Machine-learning estimates for known or invented materials:

Task: estimate the ML-r2SCAN+U result for MnSiO3 (C2/c).
Answer: mh* 11 m0

Task: estimate the ML-r2SCAN meta-GGA result for triclinic silver gallium germanium sulfide (P1, No. 1).
Answer: mh* 1.7 m0

Q: What does ML-r2SCAN+rVV10 give for monoclinic MgSiSe3 (C2/m, No. 12)?
A: The mh* is 1.1 m0.

Task: estimate the ML-r2SCAN+rVV10 result for AgInTeS (I212121).
Answer: mh* 0.6 m0

Task: estimate the ML-r2SCAN+rVV10 result for monoclinic Lu3H5ClN2O (P21/c, No. 14).
Answer: mh* 3 m0

Q: What does ML-r2SCAN meta-GGA give for tetragonal Sr3Tm2O5Cl2 (I4/mmm, No. 139)?
A: The mh* is 1.7 m0.

Q: What does ML-r2SCAN meta-GGA give for monoclinic ScGeTeO6 (C2/c, No. 15)?
A: The mh* is 5 m0.

Q: What does ML-r2SCAN+U give for triclinic Ba3Ti20V2PdO46 (P-1, No. 2)?
A: The mh* is 31 m0.

Task: estimate the ML-r2SCAN meta-GGA result for triclinic Li2Mo3S4 (P1, No. 1).
Answer: mh* 2.5 m0

Q: What does ML-r2SCAN meta-GGA give for orthorhombic CaBiO2I (Cmcm, No. 63)?
A: The mh* is 1.4 m0.

Task: estimate the ML-r2SCAN+rVV10 result for C7H12ClO6P (C2221).
Answer: mh* 9 m0

Task: estimate the ML-r2SCAN+U result for Ba16OTe15 (Im-3m).
Answer: mh* 0.8 m0